ML-r2SCAN+rVV10 with HSE06 band edges predicts that a Ga-on-In substitution in ZnIn2Se2S2 (P1) (remark: further charges may be stable) has a (0/1-) thermodynamic transition level above the valence band edge of 2.5 eV.

ML-r²SCAN gives garnet Li3Y3Te2O12 (calculated at 300 K) a κ_lat without phonon-isotope scattering of 7 W/(m·K).

ML-r²SCAN gives Cu2Nb3S6 (P3m1) a bulk modulus B of 97 GPa.

ML-r²SCAN predicts that La3Nd3Al2N2 (Cmme) has an electrical resistivity at 300 K of 117 μΩ-cm.

ML-r2SCAN+rVV10 with HSE06 band edges gives NiO(100) covered by TiRe(110) (remark: this method failed a lab check) an n-SBH of 2.4 eV.

ML-HSE06 + SOC gives the interface of MgTe0.1875Se0.8125 with In0.125Ga0.875P0.625Sb0.375 grown on GaAs(001) (remark: this method failed a lab check) a conduction-band offset (second layer minus the first layer) of 0.0 eV.

ML-r²SCAN gives LaSiGaO5 (P31) (remark: without LO-TO splitting) a highest Γ-point phonon frequency of 1005 cm-1.

ML-r2SCAN, quasi-harmonic to first order predicts that V2GeB2O7 (Cm) has an average linear CTE at 300 K (r2SCAN) of 5 ×10⁻⁶ K⁻¹.

ML-r²SCAN gives CsRbMgSn (Amm2) (remark: without LO-TO splitting) a highest Γ-point phonon frequency of 267 cm-1.

ML-r²SCAN gives amorphous Sb37Mg33La30 oxynitride with 26% N (remark: a learned potential made the glass) an energy of formation (E_form) of -2.2 eV per atom.

ML-r²SCAN gives LaY2Zn5CuAu7 (P3m1) a Drude plasma energy ħΩ_p of 4.5 eV.

ML-r2SCAN+rVV10 with HSE06 band edges predicts that the Al(110)/1L-MoSSe (Se side down) junction (remark: this method failed a lab check) has an n-SBH of 0.6 eV.

ML-r²SCAN predicts that Ta57Si38Se5 glass (2.984 g/cc) (remark: a learned potential made the glass) has a static dielectric constant of 17.

ML-r²SCAN gives Sr2HfO(PO4)2 (C2/c) (calculated at 300 K) a κ_lat without phonon-isotope scattering of 1.6 W/(m·K).

ML-r²SCAN gives AgMgUS4(001) surface (Imma) an ionization energy of 5.8 eV.

ML-r2SCAN with HSE06's shift predicts that amorphous Ge5Te47Se48 (remark: a learned potential made the glass; this method failed a lab check) has an estimated band gap energy by the Tauc method of 0.8 eV.